| crystal | symmetry | system | method | result |
|---|---|---|---|---|
| ordered Cs$_{1.5}$Rb$_{0.5}$OsO$_{4}$ | P-3m1 | T = 300 K | ML-DFT-r2SCAN | isotopically pure lattice thermal conductivity 0.51 W/(m K) |
| Se$_{4}$SiTl$_{4}$ | C2/c | T = 300 K | ML-r2SCAN+rVV10 | isotopically pure lattice thermal conductivity 0.312 W/(m K) |
| Be2SiSnTe6 | I-42d | temperature: 300 | ML-r2SCAN+rVV10 | mean lattice thermal conductivity with one isotope of each element at 300 K by the Boltzmann equation in r2SCAN 4.1 W/(m K) |
| MgHg2BeS4 | I-42m | - | ML-r2SCAN+rVV10 | mean lattice thermal conductivity with one isotope of each element at 300 K by the Boltzmann equation in r2SCAN 1.44 W/(m K) |
| Ca$_{2}$O$_{16}$Ti$_{7}$ | Cm | T = 300 K | ML-DFT-r2SCAN | isotopically pure lattice thermal conductivity 2.35 W/(m K) |
| NTa | I4$_{1}$md | T = 300 K | ML-DFT-r2SCAN | isotopically pure lattice thermal conductivity 186 W/(m K) |
| Ba$_{5}$BiF$_{21}$Mo$_{4}$O$_{8}$ | P1 | temperature: 300 | ML-DFT-r2SCAN | mean lattice thermal conductivity with one isotope of each element at 300 K by the Boltzmann equation in r2SCAN 0.68 W/(m K) |
| InSbO4 | C2/c | - | ML-DFT-r2SCAN | mean lattice thermal conductivity with one isotope of each element at 300 K by the Boltzmann equation in r2SCAN 7.5 W/(m K) |
| AlBaO$_{8}$Si$_{2}$ | C2/m | T = 300 K | ML-r2SCAN+U | isotopically pure lattice thermal conductivity 3.8 W/(m K) |
| HoKSe$_{2}$ | F-43m | T = 300 K | ML-DFT-r2SCAN | isotopically pure lattice thermal conductivity 3.8 W/(m K) |
| Ca$_{4}$O$_{7}$Sc$_{2}$ | P2$_{1}$2$_{1}$2$_{1}$ | T = 300 K | ML-r2SCAN+U | isotopically pure lattice thermal conductivity 3.7 W/(m K) |
| CaCl2F8 | C2/m | at 300 K | ML-DFT-r2SCAN | isotopically pure lattice thermal conductivity 1.33 W/(m K) |
| KLuOS | R3m | T = 300 K | ML-DFT-r2SCAN | isotopically pure lattice thermal conductivity 6.7 W/(m K) |
| Ba2GaSbO6 | I4/mmm | at 300 K | ML-r2SCAN+U | isotopically pure lattice thermal conductivity 5.8 W/(m K) |
| CaF$_{8}$In$_{2}$ | C2/m | T = 300 K | ML-DFT-r2SCAN | isotopically pure lattice thermal conductivity 2.55 W/(m K) |
| In$_{3}$Te$_{3}$Tl | Pnnm | - | ML-r2SCAN+rVV10 | mean lattice thermal conductivity with one isotope of each element at 300 K by the Boltzmann equation in r2SCAN 0.67 W/(m K) |
| Hf$_{7}$Mg$_{2}$O$_{16}$ | R-3 | T = 300 K | ML-DFT-r2SCAN | isotopically pure lattice thermal conductivity 4.7 W/(m K) |
| Ca$_{4}$OTe$_{3}$ | Pmn2$_{1}$ | - | ML-DFT-r2SCAN | mean lattice thermal conductivity with one isotope of each element at 300 K by the Boltzmann equation in r2SCAN 1.45 W/(m K) |
| KSmScSb₅PdO₁₇ | I4̄2m | - | ML-DFT-r2SCAN | mean lattice thermal conductivity with one isotope of each element at 300 K by the Boltzmann equation in r2SCAN 4.2 W/(m K) |
| K4FeSn3O3F4 | P21 | at 300 K | ML-DFT-r2SCAN | isotopically pure lattice thermal conductivity 0.88 W/(m K) |
| ordered Hg$_{0.5}$Zn$_{0.5}$Te | P3$_{2}$21 | - | ML-r2SCAN+rVV10 | mean lattice thermal conductivity with one isotope of each element at 300 K by the Boltzmann equation in r2SCAN 0.78 W/(m K) |
| Ga$_{5}$Li$_{6}$N$_{11}$NiWZr | Pc | T = 300 K | ML-DFT-r2SCAN | isotopically pure lattice thermal conductivity 14.1 W/(m K) |
| C$_{6}$H$_{4}$Cl$_{2}$MnN$_{2}$ | P2$_{1}$/c | T = 300 K | ML-r2SCAN+rVV10 | isotopically pure lattice thermal conductivity 1.45 W/(m K) |
| ordered ZnSn$_{0.5}$Ge$_{0.5}$As$_{2}$ | I-4 | T = 300 K | ML-DFT-r2SCAN | isotopically pure lattice thermal conductivity 16.6 W/(m K) |
| Be$_{4}$HgSe$_{2}$Te$_{2}$ | P3m1 | temperature: 300 | ML-DFT-r2SCAN | mean lattice thermal conductivity with one isotope of each element at 300 K by the Boltzmann equation in r2SCAN 12.7 W/(m K) |
| AgAs$_{3}$GeIn$_{2}$Na$_{6}$ | P-1 | temperature: 300 | ML-r2SCAN+rVV10 | mean lattice thermal conductivity with one isotope of each element at 300 K by the Boltzmann equation in r2SCAN 0.82 W/(m K) |
| MnO$_{8}$Se$_{2}$ | C2/m | - | ML-DFT-r2SCAN | mean lattice thermal conductivity with one isotope of each element at 300 K by the Boltzmann equation in r2SCAN 2.60 W/(m K) |
| Ga$_{3}$O$_{14}$Si$_{2}$Sr$_{3}$Ta | P321 | temperature: 300 | ML-DFT-r2SCAN | mean lattice thermal conductivity with one isotope of each element at 300 K by the Boltzmann equation in r2SCAN 1.85 W/(m K) |
| FeO$_{6}$PdSb | P-31c | T = 300 K | ML-r2SCAN+U | isotopically pure lattice thermal conductivity 13.9 W/(m K) |
| BaO$_{5}$Zr$_{2}$ | C2/m | temperature: 300 | ML-DFT-r2SCAN | mean lattice thermal conductivity with one isotope of each element at 300 K by the Boltzmann equation in r2SCAN 1.60 W/(m K) |
| ordered Hg$_{0.125}$Cd$_{0.875}$Se | F-43m | T = 300 K | ML-r2SCAN+rVV10 | isotopically pure lattice thermal conductivity 1.81 W/(m K) |
| Ba$_{2}$BiLa$_{6}$O$_{16}$Y | P1 | temperature: 300 | ML-DFT-r2SCAN | mean lattice thermal conductivity with one isotope of each element at 300 K by the Boltzmann equation in r2SCAN 2.33 W/(m K) |